Estimates, from a fitted model

For each compound: ML-estimated θ_D [kelvins]; ML-estimated bulk modulus [GPa]; ML-estimated melting point [K]; ML-estimated volume per atom [Å³]; ML-estimated shear modulus [gigapascals]
NiSiTa4 (P4/mcc, tetragonal), 340 230 2397 15.7 120
Er2GeNiTe5, 200 48 1322 27 24
Mo4Na4O11, 520 140 1438 11.7 70
CaPbPd2 (Fm-3m, cubic), 180 80 1365 19.7 24
La2Nb5Si (I4/mcm, tetragonal), 230 100 1688 21 40
Pb0.72Sn0.6Se0.4Te0.28, 160 42 859 30 19
Ga4Se3, 250 41 958 23 25
Ga3Lu7, 210 66 1508 25 34
Bi2LuSb (Fm-3m, cubic), 130 55 1017 29 18
BaMg3Pt, 220 41 1183 25 20
Rh2Se3, 300 120 1376 17.8 56
Mg5Ni7, 400 100 1231 14.1 47
LaRb0.4Te0.6Se1.4, 170 35 1447 33 18
YCa2Bi2Se2O4, 250 65 1517 19.0 33
I3Na, 100 9 482 41 3.9
Y4.9Er0.1C3N8, 420 120 1818 14.1 46
Mn13Yb, 400 110 1497 13.6 70
GaNiZr, 390 150 1535 15.7 78
Eu2Ir2Se7, 200 68 1463 22 30
CeNi0.8Bi0.8Si1.2, 250 90 1469 21 44
Nb8.62Co4.38, 350 200 1721 15.5 62
CSi4, 750 130 1656 15.4 90
Bi0.8Te0.2Sb0.15, 140 39 685 34 17
C6Cl4S2 (P21/c), 190 10 520 18.6 4.8
SrIr1.95Sb0.05, 210 150 1903 19.2 54
Fe2Sb2Sr, 210 53 1427 23 24
Ag2CsNa, 120 13 575 34 6.0
GeLi4O3, 550 58 1221 10.7 40
IrPt2Ti, 350 270 2256 14.6 150
ORu2Ti4, 400 230 1914 13.7 80
NiSeTl, 160 46 938 21 18
Cu2MoC4, 460 160 1527 10.7 73